Neither calculated nor measured, every value below is a machine-learned model's estimate of what the named method would find. Some random noise has been added.

Modelling the Re–Ga complex (Re_Si–Ga_Si) in diamond cubic Si with ML-HSE06, one finds that the binding energy of the complex (positive if bound) for neutral defects is about 0.0 eV.
The predicted attachment energy (one extra neutral interstitial joining a neutral cluster, positive if bound) for one B atom in an interstitial position bound to a complex of one vacancy and four B on adjoining lattice sites in diamond cubic silicon, using ML-HSE06, is 4.3 eV.
Entry for the interface between Ag (111) and MoB (112) (α-MoB structure) containing an amount of Cl equivalent to 1/4 ML (remark: this method has passed no lab check, and failed one on pairs that react): ML-r²SCAN+rVV10 film-substrate work of separation (including relaxation, with the impurity remaining on the surface where it is more stable) = 1.05 J m⁻².
Entry for an interface between Y and SiGe (001) containing the In-on-Si substitution (remark: an idealized interface): ML-r2SCAN dopant segregation energy (best interface site relative to the semiconductor interior, negative if the interface is preferred) = -1.4 eV.
